# Values estimated by a neural network for possibly hypothetical materials (not calculations)

crystal & space group & system & theory & result \\
\hline
mullite-type Mn₂BiO₅ & - & at 300 K & ML-r2SCAN+U & tunnelling percent of conductivity 8.4 \\
Zr8Pt3Pd & P4/mmm & - & ML-r2SCAN & resistivity times mean free path 14.3 ×10⁻¹⁶ Ω m² \\